# ML estimates for known or invented materials (not first-principles results)

| crystal | functional | remark | eWF [eV] |
|---|---|---|---|
| IrRu/a-Al2O3 gate stack, with 2 interfacial O atoms per nm² | ML-r²SCAN | a learned potential made the glass; this method failed a lab check | 5.05 |
| Tc3Pt/a-Al2O3 gate stack | ML-r²SCAN | a learned potential made the glass; this method failed a lab check | 4.53 |
| AlBe on amorphous ZrO2 | ML-r²SCAN | a learned potential made the glass; this method failed a lab check | 3.66 |
| IrHf/a-Al2O3 gate stack | ML-r²SCAN | a learned potential made the glass; this method failed a lab check | 3.89 |
| Ga3Hf/a-ZrO2 gate stack | ML-r²SCAN | a learned potential made the glass; this method failed a lab check | 3.92 |
| largely disordered Hf3Ba/a-ZrO2 gate stack, with 7 interfacial O atoms per nm² | ML-r²SCAN | a learned potential made the glass; this method failed a lab check | 3.40 |
| Sc3Ru on amorphous HfSiO4 | ML-r²SCAN | a learned potential made the glass; this method failed a lab check | 3.73 |
| HfLa/a-Al2O3 gate stack | ML-r²SCAN | a learned potential made the glass; this method failed a lab check | 3.41 |
| Co/a-HfSiO4 gate stack, with 7 interfacial O atoms per nm² | ML-r²SCAN | a learned potential made the glass; this method failed a lab check | 5.59 |
| crystalline PdTiC2 on amorphous ZrO2 with 4.5 O/nm² between them | ML-r²SCAN | a learned potential made the glass; this method failed a lab check | 3.94 |
| crystalline Re3Ag/a-HfO2 gate stack | ML-r²SCAN | a learned potential made the glass; this method failed a lab check | 4.26 |
| CuZr/a-SiO2 gate stack | ML-r²SCAN | a learned potential made the glass; this method failed a lab check | 3.79 |
| largely disordered Ca3Ni/a-ZrO2 gate stack, with 4.5 interfacial O atoms per nm² | ML-r²SCAN | a learned potential made the glass; this method failed a lab check | 3.49 |
| Au3Tc on amorphous HfO2 | ML-r²SCAN | a learned potential made the glass; this method failed a lab check | 4.68 |
| OsTa/a-SiO2 gate stack | ML-r²SCAN | a learned potential made the glass; this method failed a lab check | 4.11 |
| AuTl/a-HfO2 gate stack | ML-r²SCAN | a learned potential made the glass; this method failed a lab check | 4.04 |